Surrogate-model predictions

According to ML-predicted hybrid DFT (HSE06), the complex formed by an interstitial chlorine atom and an interstitial vanadium atom in diamond cubic silicon has a binding energy (positive if they attract) (Fermi level at mid-gap) of 0.67 eV.
According to estimated HSE06, In on Ga's site next to Zn on Ga's site in β-Ga2O3 has an association energy for In_Ga(0) + Zn_Ga(0) → In_Ga–Zn_Ga(0) of 0.03 eV.
At the estimated HSE06 level, a complex of W replacing an Al atom and a Li interstitial in θ-Al2O3 shows an equilibrium binding energy at the conduction band's bottom of 1.55 eV.
According to ML-predicted HSE06, Y on the Ga site beside Si replacing an As atom in zinc-blende GaAs in F-43m has a neutral-state association energy of 0.13 eV.
At the ML-HSE06 level, the nearest-neighbour configuration of a vacant O site and one Zn atom in place of a host La atom in rhombohedral LaAlO3 shows a binding energy of the +3 complex of 0.63 eV.
According to ML-predicted HSE06, Sr on Ge's site next to interstitial C in quartz-type GeO2 has a binding energy (positive if they attract) (between neutral defects) of 5.91 eV.
At the estimated HSE06 level, the first-neighbour pair formed by the B_Zn substitutional defect and H at an interstitial site in zinc-blende ZnS shows an energy gain upon B_Zn(+1) + H_i(+1) → B_Zn–H_i(+2) of 0.17 eV.
According to ML-HSE06, the 1NN complex of the Se-on-O substitution with N on the O sublattice in α-quartz SiO2 has a binding energy (positive if they attract) (N_O(-1) + Se_O(0) → N_O–Se_O(-1)) of 0.18 eV.
According to ML-HSE06, the 1NN complex of a single H interstitial with the Se_O substitutional defect in wurtzite BeO has an energy lowering upon pairing, Se_O(0) + H_i(+1) → Se_O–H_i(+1) of 0.67 eV.
According to surrogate HSE06, a complex of a C_O substitution and lithium at a hafnium site in HfO2 in Pca21 has a binding energy in the neutral charge state of 7.87 eV.
At the estimated HSE06 level, the Cu_i defect directly beside a single N vacancy in wurtzite GaN in P63mc shows a complex binding energy for total charge +3 of 0.02 eV.
At the ML-predicted HSE06 level, the 1NN complex of the F_O substitutional defect with a single Mg atom replacing Sn in litharge-type SnO shows a binding energy (positive if they attract) (F_O(+1) + Mg_Sn(0) → F_O–Mg_Sn(+1)) of 0.22 eV.
At the surrogate HSE06 level, the H_i-N_i complex in SiGe, ordered as zinc blende (the real alloy is random) shows a fixed-charge binding energy for H_i(+1) + N_i(-1) → H_i–N_i(0) of 1.97 eV.
At the ML-predicted HSE06 level, the Zr-on-Al substitution next to one Zn atom in place of a host Al atom in 2H-AlN shows a binding energy in the neutral charge state of 4.36 eV.
At the ML-predicted HSE06 level, Al on In's site next to P on In's site in bixbyite In2O3 shows a neutral binding energy of 0.24 eV.
According to ML-predicted HSE06, the Mn_i-Na_i pair in InGaZnO4 in P2/m (an ordered alloy) has a binding energy for E_F pinned at the conduction band's bottom of 0.18 eV.